## IrPd₄In₅ (space group P4/mmm)
ML-r2SCAN results
bulk modulus: 146 GPa

## (101) La₅Rh₂Sn surface (space group I4/mcm)
ML-r2SCAN results
surface energy: 0.82 J/m²

## Mg impurity in Ni at T = 450 K
ML-r2SCAN results
free energy of segregation to grain boundaries: -0.59 eV

## Sc6HfS4 (space group Cmcm)
ML-r2SCAN results
predicted band gap: 0.00 eV

## PbTiO₃/PbZr₀.₂₅Sn₀.₇₅O₃, (001) orientation, at the in-plane lattice constant of CaTiO₃
an ML model of a dielectric-dependent hybrid + SOC results
remark: this method failed a lab check
electron barrier from the first layer into the second: 0.46 eV

## YInO₃/SrZrO₃, (001) orientation, at the in-plane lattice constant of Ba₀.₅Pb₀.₅Sn₀.₅Ti₀.₅O₃
an ML model of a dielectric-dependent hybrid + SOC results
remark: this method failed a lab check
hole barrier from the first layer into the second: 0.65 eV

## BaC₂O₂N₂ (space group R3c)
ML-r2SCAN results
mean linear thermal expansion at 300 K: 15.4 ppm/K

## CsTi₃GaS₄ (space group P6/mmm)
ML-r2SCAN+rVV10 results
bulk modulus: 50.7 GPa

## IrMoO₆ (space group P2₁/c)
ML-r2SCAN results
plasma frequency: 2.32 eV

## La₃NbS₇ (space group Cmcm)
ML-HSE06 results
predicted band gap: 1.09 eV

## TlCaIO₆ (space group P312)
ML-HSE06 results
energy of formation: -1.05 eV per atom

## LaMo₂Zn₂ (space group I4̄2d)
ML-r2SCAN results
shear modulus: 33.7 GPa

## MgBe₂(PO₄)₂ (space group P3̄c1)
ML-HSE06 results
predicted band gap: 7.86 eV

## Ac2Zr5CoCl5 (space group Amm2)
ML-r2SCAN results
resistivity at 300 K: 133 μΩ cm

## V3W on amorphous SiO2
ML-r2SCAN results
remark: a learned potential made the glass
unrelaxed work of separation: 2.49 J/m²

## amorphous As21Sb28Ge10Te25S16
an ML model of a learned potential results
density: 5.16 g/cm³

## BaHf0.5Ti0.5O3/PbZr0.5Hf0.5O3 on Ba0.5Sr0.5Hf0.25Sn0.75O3(001)
an ML model of a dielectric-dependent hybrid + SOC results
remark: this method failed a lab check
hole barrier from the first layer into the second: -0.84 eV

## Al0.125Ga0.875As0.25P0.75/In0.375Al0.0625Ga0.5625P on GaP(110)
ML-HSE06 + SOC results
remark: this method failed a lab check
hole barrier from the first layer into the second: -0.07 eV

## AuAl2 on InGaP2(110)
ML-r2SCAN results
interface energy: 0.79 J/m²

## (001) AgMg₂ScS₄ surface (space group I4̄2m), from the bulk band edges
ML-r2SCAN results
ionization potential: 7.29 eV

## quadruple perovskite SrCu₃Sn₄O₁₂, O interstitial (Oᵢ)
ML-HSE06 results
remark: further charges may be stable
transition level above valence band (+1/0): 0.65 eV

## SiGe (110)–TiGa₃ interface
ML-r2SCAN with HSE06 band edges results
remark: this method failed a lab check
electron barrier: 0.63 eV

## Na₂MoSb₃ (space group C2/m)
ML-HSE06 results
predicted band gap: 0.14 eV

## (SiO₂)₀.₅₃(WO₃)₀.₂₅(MgO)₀.₂₂ glass
ML-r2SCAN with HSE06's shift results
remark: a learned potential made the glass; this method failed a lab check
predicted Tauc gap: 4.62 eV